Fe<sub>58</sub>Si<sub>32</sub>P<sub>10</sub> glass (at.%) was studied in ML-r2SCAN meta-GGA (remark: a learned potential made the glass), where its mass per unit volume equals 6.29 g/cc.